Within ML-r²SCAN, NaTlS₂ in I4̄2d is found to have a DOS effective mass m*_DOS (holes) of 1.77 m_e. SnSe3O in P1 was studied in ML-r2SCAN+rVV10, where its DOS effective mass m*_DOS (holes) equals 1.81 m_e. Within ML-r²SCAN, CaAl₂TiO₆ in C2/c is found to have a DOS effective mass m*_DOS (holes) of 5.7 m_e. C₅H₈N₂ in P2₁/c was studied in ML-r2SCAN+rVV10, where its DOS effective mass m*_DOS (holes) equals 7.6 m_e. Cs₂SrPu₃Se₁₂ in P1̄ was studied in ML-r²SCAN, where its DOS effective mass m*_DOS (holes) equals 3.33 m_e. C₃H₆N₁₀O₂ in Pc was studied in ML-r2SCAN+rVV10, where its DOS effective mass m*_DOS (holes) equals 9.1 m_e. Cs₂Y₂CeS₆ in C2/m was studied in ML-r2SCAN+rVV10, where its DOS effective mass m*_DOS (holes) equals 3.36 m_e. InGeSiAs in Pmn21 was studied in ML-r2SCAN+rVV10, where its DOS effective mass m*_DOS (holes) equals 0.51 m_e. Within ML-r2SCAN+rVV10, K2SnBr6 in P21/c is found to have a DOS effective mass m*_DOS (holes) of 6.3 m_e. Within ML-r²SCAN, Ac₃Pr₂Gd₃H₂₄ in P4̄3n is found to have a DOS effective mass m*_DOS (holes) of 1.59 m_e. K₂Mg₃I₈ in Pbcm was studied in ML-r2SCAN+rVV10, where its DOS effective mass m*_DOS (holes) equals 3.16 m_e. Within ML-r2SCAN+rVV10, Cs₃Sb₂Br₃Cl₆ in P3̄m1 is found to have a DOS effective mass m*_DOS (holes) of 1.37 m_e.